1. Mg-Ni-In compound MgNiIn$_{2}$ (space group Cmcm): ML-r²SCAN modulus of elasticity in tension 83 GPa
2. SrPt2Zn3 (space group P6/mmm): ML-r²SCAN modulus of elasticity in tension 104 GPa
3. Y$_{2}$AsSe (space group I4$_{1}$/amd): ML-r²SCAN modulus of elasticity in tension 131 GPa
4. Mg$_{5}$Zr$_{12}$Sc$_{18}$Zn$_{15}$Ni$_{10}$ (space group P2/m): ML-r²SCAN modulus of elasticity in tension 107 GPa